Calculated results with some random noise added

According to approximate HSE06, the nearest-neighbour pair of a single Al atom replacing Si and an interstitial F atom in 4H-SiC has a reaction energy gain for Al_Si(-1) + F_i(-1) → Al_Si–F_i(-2) of -0.15 eV.
According to approximate HSE06, Ta on the Hf sublattice immediately neighbouring a single N atom replacing O in monoclinic HfO2 (space group P21/c) has a binding energy of the neutral pair of 3.38 eV.